Machine-learning estimates, not calculations

{"compound": "tetragonal Ta3B2(111) deposited on rhombohedral RbHoO2(10-11)", "method": "ML-estimated r²SCAN+rVV10", "remark": "this method failed a lab check: work of separation", "work of separation [J/m²]": 1.75}